Properties predicted by machine learning (not simulated directly)

Formula, Symmetry, Theory, Remark, Result
CoSrGe, P4/nmm, ML-r²SCAN, without LO-TO splitting, top optical phonon 245 cm-1
KMgF3(100) contacted by ZrTe2(0001), -, ML-r²SCAN+rVV10 with HSE06 band edges, this method failed a lab check, electron barrier 5.4 eV